Machine-learning estimates, not calculations

I4/mmm WSi2(110) on Pm-3n V3Sb(111) / ML-r2SCAN+rVV10 / work of interfacial separation: 4.2 J/m²
Sc(0001)/Li<sub>2</sub>O(110) (antifluorite type) interface / ML-r2SCAN+rVV10 (remark: this method failed a lab check: a work of adhesion's change between two substrates) / work of separation (WoS): 1.6 J/m²
Nb<sub>3</sub>B<sub>4</sub>(101)/TlInSe<sub>2</sub>(100) interface / ML-r2SCAN+rVV10 (remark: this method failed a lab check: work of separation) / work of interfacial separation: 1.8 J/m²
Cmcm Sr3Sn2O7(100) on P-4m2 Ga2AsP(100) [zincblende (110)] / ML-r2SCAN+rVV10 / work of interfacial separation: 0.6 J/m²
Pm-3m ThTe(100) on P4/nmm ZrS(001) / ML-r2SCAN+rVV10 / work of interfacial separation: 1.9 J/m²
SrMg(100)/TbAs(100) interface / ML-r2SCAN+rVV10 / work of interfacial separation: 1.6 J/m²
HgPo(110)/LaMg<sub>2</sub>(111) interface / ML-r2SCAN+rVV10 / work of interfacial separation: 2.5 J/m²
SbI<sub>3</sub>(0001)/LuNbO<sub>4</sub>(22-1) interface / ML-r2SCAN+rVV10 / work of interfacial separation: 0.4 J/m²
Co<sub>2</sub>MnSn(100)/Cu<sub>2</sub>SnTe<sub>3</sub>(010) interface / ML-r2SCAN+rVV10 / work of interfacial separation: 2.3 J/m²
Ti<sub>2</sub>GaN(0001)/Ti<sub>2</sub>InN(0001) interface / ML-r2SCAN+rVV10 / work of interfacial separation: 5.1 J/m²
LaCu<sub>2</sub>(0001)/CaTe(100) interface / ML-r2SCAN+rVV10 (remark: this method failed a lab check: work of separation) / work of interfacial separation: 0.9 J/m²
Aea2 Si2CN4(100) on Fm-3m Rb2O(111) / ML-r2SCAN+rVV10 / work of interfacial separation: 0.5 J/m²
TaSi<sub>2</sub>(0001)/Ni(100) interface / ML-r2SCAN+rVV10 / work of interfacial separation: 5.3 J/m²
Pd<sub>2</sub>Ge(11-21)/Nb<sub>5</sub>Ge<sub>3</sub>(110) interface / ML-r2SCAN+rVV10 / work of interfacial separation: 3.5 J/m²
Pm-3m BaSnO3(110) on Pna21 BiInO3(010) / ML-r2SCAN+rVV10 / work of interfacial separation: 2.6 J/m²
Fe<sub>3</sub>Al<sub>2</sub>Si<sub>4</sub>(010)/Hf(10-11) interface / ML-r2SCAN+rVV10 / work of interfacial separation: 4 J/m²
Cmcm ZrSi2(010) on F-43m BN(111)A / ML-r2SCAN+rVV10 (remark: this method failed a lab check: work of separation) / work of interfacial separation: 3.3 J/m²
TmIn<sub>3</sub>(110)/BaAg<sub>2</sub>(011) interface / ML-r2SCAN+rVV10 / work of interfacial separation: 1.4 J/m²
MoSi<sub>2</sub>(110)/TaNi<sub>2</sub>(110) interface / ML-r2SCAN+rVV10 / work of interfacial separation: 4.8 J/m²
P63/mmc WB2(0001) on R-3 Ba2BiSbO6(0001) / ML-r2SCAN+rVV10 (remark: this method failed a lab check: work of separation) / work of interfacial separation: 1.8 J/m²
NdSF(001)/Sb<sub>2</sub>AsS<sub>2</sub>(20-1) interface / ML-r2SCAN+rVV10 / work of interfacial separation: 0.4 J/m²
P63/mmc V2GaC(10-10) on P63/mmc Hf(10-11) / ML-r2SCAN+rVV10 / work of interfacial separation: 3.3 J/m²
I-4 Ni3P(110) on P4/mmm Sr2Nb5O9(001) / ML-r2SCAN+rVV10 / work of interfacial separation: 1.5 J/m²
PrMg(100)/NbGa<sub>3</sub>(112) interface / ML-r2SCAN+rVV10 / work of interfacial separation: 2.4 J/m²